Estimated by a model fitted to DFT

C2/m Ni3Sn4(001) on P-3m1 Sb2Te(0001) by estimated r2SCAN+rVV10 → work of separation 0.98 J/m2
NbTe2 (20-1) grown on SiO2 (100) (I-42d) by estimated r2SCAN+rVV10 (remark: this method failed a lab check: work of separation) → work of separation 0.54 J/m2
P4/mmm FeNi(100) on Ia-3 Lu2O3(110) by estimated r2SCAN+rVV10 (remark: this method failed a lab check: work of separation) → work of separation 1.99 J/m2
BiInO3 (110) grown on AlInAs2 (001) [zincblende (100)] by estimated r2SCAN+rVV10 → work of separation 1.12 J/m2
Pbcn V2C(110) on Fm-3m Yb(100) by estimated r2SCAN+rVV10 → work of separation 2.55 J/m2
Cd (10-10) grown on Ni3Si (110) by estimated r2SCAN+rVV10 → work of separation 3.14 J/m2
Ti5Si4 (100) grown on hexagonal CdS (10-10) by estimated r2SCAN+rVV10 (remark: this method failed a lab check: work of separation) → work of separation 1.81 J/m2
NdCd (100) grown on AuI (001) by estimated r2SCAN+rVV10 (remark: this method failed a lab check: work of separation) → work of separation 1.48 J/m2
Pm-3m NdZn(110) on Cmcm InI(010) by estimated r2SCAN+rVV10 (remark: this method failed a lab check: work of separation) → work of separation 1.16 J/m2
SrTl (111) grown on FePt (100) by estimated r2SCAN+rVV10 → work of separation 2.47 J/m2
Fe(110) on Ta3N5(011) (pseudobrookite structure) by estimated r2SCAN+rVV10 (remark: this method failed its lab check) → work of separation 2.45 J/m2
InTe (100) grown on Ir4Si5 (001) by estimated r2SCAN+rVV10 → work of separation 1.33 J/m2
VB (010) grown on In (001) by estimated r2SCAN+rVV10 → work of separation 3 J/m2
MoP (10-11) grown on Y2BiO2 (101) by estimated r2SCAN+rVV10 → work of separation 1.73 J/m2
PbS (111) grown on Rb2PbCl6 (111) by estimated r2SCAN+rVV10 → work of separation 0.49 J/m2
NaCl (100) grown on BaCeO3 (010) by estimated r2SCAN+rVV10 → work of separation 0.51 J/m2